Estimated by a model fitted to DFT

Compound & Method & Work of separation [J/m²] \\
\hline
tetragonal InGaAs2(100) [zincblende (110)] deposited on hexagonal SrP(10-10) & surrogate r²SCAN+rVV10 & 1.07 \\